Values estimated by a neural network.

When tetragonal SnO$_{2}$ (110) covered by cubic Al (100) is calculated with ML-r2SCAN+rVV10 with HSE06 band edges (remark: this method failed a lab check), the electron barrier is -0.5 eV.